Surrogate-model predictions for possibly hypothetical materials

| Crystal | Theory | Remark | Estimated bandgap energy with band tails included [eV] |
|---|---|---|---|
| SiScOxNy glass (Si:Sc = 68:32, O:N = 80:20) | ML-r2SCAN | a learned potential made the glass | 3.37 |
| La0.52Sc0.39Si0.09O1.545 glass | ML-r2SCAN | a learned potential made the glass | 4.02 |
| amorphous 69.5SiO2·19.8Al2O3·10.8TiO2 | ML-r2SCAN | a learned potential made the glass | 3.19 |
| Si0.41Ta0.38Ba0.21O1.98 glass | ML-HSE06 | a learned potential made the glass | 5.05 |